Surrogate-model predictions

cubic NbO (100)/α-Pt$_2$Si (112) stack / ML-r2SCAN+rVV10 / work of separation: 3.63 J/m²
tetragonal Y$_2$BiO$_2$ (101)/hexagonal ZrB$_2$ (11$\bar{2}$0) stack / ML-r2SCAN+rVV10 / work of separation: 1.79 J/m²